Estimated by a model fitted to DFT

At the ML-HSE06 level, a Sb_In substitution paired with an oxygen atom at an interstitial site in bixbyite In2O3 shows a fixed-charge binding energy for Sb_In(+2) + O_i(0) → Sb_In–O_i(+2) of 0.18 eV.

At the ML-HSE06 level, the nearest-neighbour pair of Be at an interstitial site and an extra Na atom between lattice sites in wurtzite AlN (space group P63mc) shows a charge-conserving binding energy for Be_i(0) + Na_i(-1) → Be_i–Na_i(-1) of 0.79 eV.

According to ML-predicted HSE06, the Al_La substitutional defect as a nearest neighbour of substitutional C on the La site in hexagonal La2O3 has a fixed-charge binding energy (q = +2) of 0.65 eV.

According to ML-estimated HSE06, the Na_Al-Sn_Al pair in α-Al2O3 (space group R-3c) has a binding energy (positive if they attract) (Na_Al(-2) + Sn_Al(+1) → Na_Al–Sn_Al(-1)) of 1.12 eV.

According to surrogate HSE06, the B_Si-Cr_i complex in SiGe, ordered as zinc blende (the real alloy is random) has a complex binding energy with E_F at mid-gap of 0.56 eV.

According to ML-estimated HSE06, C in place of one O atom paired with an Y atom occupying a Ti site in tetragonal SrTiO3 has a charge-neutral pair binding energy of 2.25 eV.

According to ML-predicted HSE06, B on the Sc site next to substitutional B on the Sc sublattice in cubic Sc2O3 (space group Ia-3) has a pair binding energy for a Fermi level at mid-gap of 0.7 eV.

At the estimated HSE06 level, As on N's site next to B on Si's site in β-Si3N4 shows an energy gain upon As_N(0) + B_Si(-1) → As_N–B_Si(-1) of 0.8 eV.

According to ML-estimated HSE06, substitutional cadmium on the tungsten sublattice paired with the tungsten vacancy in 2H-WSe2 (space group P63/mmc) has a binding energy (positive if they attract) (Cd_W(0) + v_W(0) → Cd_W–v_W(0)) of 1.7 eV.

According to ML-estimated HSE06, the Se_N substitutional defect as a nearest neighbour of La on the B sublattice in BN (space group F-43m) has a pair binding energy (La_B(+2) + Se_N(+1) → La_B–Se_N(+3)) of -0.12 eV.

According to estimated HSE06, the C_Hf-Si_O pair in monoclinic HfO2 has a binding energy (attraction positive) for C_Hf(0) + Si_O(-2) → C_Hf–Si_O(-2) of 3.58 eV.

According to surrogate HSE06, W on Cd's site next to interstitial Na in zinc-blende CdTe (space group F-43m) has a binding energy (positive if they attract) (between neutral defects) of 0.16 eV.

According to estimated HSE06, a Ga_Sn substitution paired with magnesium at a tin site in tetragonal rutile SnO2 has an energy gain upon Ga_Sn(-1) + Mg_Sn(-2) → Ga_Sn–Mg_Sn(-3) of -0.73 eV.

According to ML-HSE06, a defect pair of a vanadium interstitial defect and carbon incorporated on the oxygen sublattice in zircon-type hafnium silicate has a complex binding energy for ($\mathrm{C_{O}}$–$\mathrm{vanadium_{i}}$)′ from $\mathrm{C_{O}}$′′ + $\mathrm{vanadium_{i}}^{•}$ (> 0 is attractive) of 2.42 eV.

According to estimated HSE06, N on O's site next to Sc on Si's site in zircon-type ZrSiO4 has a binding energy (attraction positive) for N_O(+4) + Sc_Si(-1) → N_O–Sc_Si(+3) of 2.42 eV.

At the surrogate HSE06 level, the I_As-Cu_i complex in cubic BAs (space group F-43m) shows a binding energy (positive if they attract) (I_As(0) + Cu_i(0) → I_As–Cu_i(0)) of 0.86 eV.

At the estimated HSE06 level, the K_Ga-H_i complex in zinc-blende GaAs shows a binding energy (attraction positive) for K_Ga(0) + H_i(+1) → K_Ga–H_i(+1) of 0.87 eV.

According to estimated HSE06, the nearest-neighbour pair of a single Ta atom replacing Hf and Ba occupying one Zr site in Hf0.5Zr0.5O2 in hafnia's polar orthorhombic form, with Hf and Zr in alternate (001) planes has an equilibrium binding energy at the host's own trapped hole's level of 0.04 eV.

At the ML-HSE06 level, molybdenum at a gallium site next to a F_i interstitial in wurtzite GaN (space group P63mc) shows a binding energy, neutral complex from neutral partners of 2.77 eV.

At the surrogate HSE06 level, Ga on C's site next to Se on C's site in 3C-SiC (space group F-43m) shows a stabilization energy of the pair in Ga_C(+1) + Se_C(+2) → Ga_C–Se_C(+3) of -0.43 eV.

According to ML-estimated HSE06, the As_W-Nb_W complex in 2H-WS2 has a binding energy (positive if they attract) (As_W(-1) + Nb_W(-1) → As_W–Nb_W(-2)) of -0.53 eV.

According to ML-estimated HSE06, an extra, interstitial O atom beside a Te_Ge substitution in germanium has an energy lowering upon pairing, Te_Ge(+2) + O_i(0) → Te_Ge–O_i(+2) of 0.11 eV.

At the ML-predicted HSE06 level, Li on Be's site next to Zr on Be's site in α-BeO shows a binding energy for Li_Be(-1) + Zr_Be(+2) → Li_Be–Zr_Be(+1) of 1.34 eV.

At the ML-HSE06 level, interstitial Cu directly beside substitutional Na on the Ge site in rutile GeO2 (space group P42/mnm) shows an energy gain upon Na_Ge(0) + Cu_i(+2) → Na_Ge–Cu_i(+2) of 1.5 eV.

At the ML-estimated HSE06 level, the Ni_i-Ni_i complex in silicon shows a binding energy of the 0 complex of 0.12 eV.

According to estimated HSE06, C on O's site next to N on O's site in monoclinic Ga2O3 has a binding energy with the Fermi level at the host's own trapped hole's level of -1.94 eV.

According to estimated HSE06, O at a site normally held by S as a nearest neighbour of substitutional Na on the Mo site in 2H-MoS2 (space group P63/mmc) has a binding energy (positive if they attract) (Na_Mo(-2) + O_S(0) → Na_Mo–O_S(-2)) of 0.94 eV.

According to estimated HSE06, an interstitial C atom in the first coordination shell of one In atom in place of a host Ti atom in anatase (TiO2) has a binding energy evaluated at mid-gap of 0.63 eV.

According to ML-estimated HSE06, Re on Si's site next to a vacancy of O in Si2N2O (space group Cmc21) has a binding energy (attraction positive) for Re_Si(+2) + v_O(0) → Re_Si–v_O(+2) of 1.6 eV.

At the ML-predicted HSE06 level, Cu on the Si sublattice immediately neighbouring an extra F atom between lattice sites in alpha-quartz SiO2 (space group P3221) shows a complex binding energy, Cu_Si(-1) + F_i(-1) → Cu_Si–F_i(-2) of 0.31 eV.

At the surrogate HSE06 level, the S_O-H_i pair in cubic Y2O3 (space group Ia-3) shows a complex binding energy, S_O(+4) + H_i(+1) → S_O–H_i(+5) of -0.92 eV.

At the estimated HSE06 level, the Cl_O-Co_i pair in monoclinic ZrO2 shows a pair binding energy (Cl_O(+3) + Co_i(+3) → Cl_O–Co_i(+6)) of -1.22 eV.